{"formula": "KONa", "sg": "P21/c", "case": "(001) surface", "xc": "ML-DFT (r2SCAN)", "energy of occupied surface states above the valence band maximum [eV]": 0.152}
{"formula": "Li2MgGe", "sg": "P-43m, #215", "xc": "ML-DFT (r2SCAN)", "maximum shear piezoelectric coefficient d [pC/N]": 3.5}
{"formula": "Ti4Rh2AuAg", "sg": "R-3m", "xc": "ML-DFT (r2SCAN)", "imaginary part of the dielectric constant at a wavelength of 633 nm": 13.3}
{"formula": "Sr2Pt3CuIn4", "sg": "P-4m2, #115", "xc": "ML-DFT (r2SCAN)", "max. plasma freq. [eV]": 5.05}